Crystal  Symmetry  Case  Method  Remark  Result
amorphous niobium zirconium hafnium oxide (Zr/(Nb+Zr+Hf) = 0.35, Hf/(Nb+Zr+Hf) = 0.15)  -  -  ML-r²SCAN+rVV10  a learned potential made the glass  formation energy -3.24 eV/atom
amorphous Si88Sr12 oxide  -  -  ML-r²SCAN+rVV10  a learned potential made the glass  Young's modulus 64 GPa
Fr2LiGdI6  C2  -  ML-r²SCAN+rVV10  -  hole mass 1.62 m_e
SrLaPd₄In₂  P-6m2  -  ML-DFT (r2SCAN)  -  bulk modulus 67 GPa
IrMgZn₄  P4/mmm  -  ML-DFT (r2SCAN)  -  bulk modulus 107 GPa
Rb₂MnSnS₄  I-4  -  ML-r²SCAN+rVV10  -  predicted band gap 1.96 eV
BaSc₄Ge₄  Pnma  -  ML-DFT (r2SCAN)  -  formation energy -0.84 eV/atom
YAl6Fe3Co2Ge4  Cmcm  -  ML-DFT (r2SCAN)  -  plasma frequency 1.96 eV
ZrP₂S₈  P-4n2  point defect N_S  ML-r²SCAN+rVV10 with HSE06 band edges  further charges may be stable  transition level above valence band (0/-1) 1.00 eV
2L-AsSiTe₃  -  -  ML-r²SCAN+rVV10  this method failed a lab check  work of separation 0.299 J/m²
yttrium tetrahydroborate (Y(BH₄)₃)  Cm  -  ML-DFT (r2SCAN)  -  mean electron effective mass 1.34 m_e
amorphous Ta57As27Al16 oxynitride with 29% N  -  -  an ML model of a learned potential  -  density 6.04 g/cm³
tetragonal Ba₂SnO₄ (001) on an orthorhombic CsPbBr₃ (010) substrate  -  -  ML-r²SCAN+rVV10 with HSE06 band edges  -  valence offset (film less substrate) -1.52 eV
PuTe2O6  P42nm  -  ML-hybrid DFT (HSE06)  -  electronic permittivity 4.16
interface of CaZrO₃ with SrHfO₃, coherently strained to (001)-oriented Ba₀.₅Pb₀.₅Zr₀.₅Sn₀.₅O₃  -  -  an ML model of a dielectric-dependent hybrid+SOC  this method failed a lab check  hole barrier from the first layer into the second 0.09 eV
LaZrPt (112)  P4/nmm  -  ML-DFT (r2SCAN)  -  work function 3.08 eV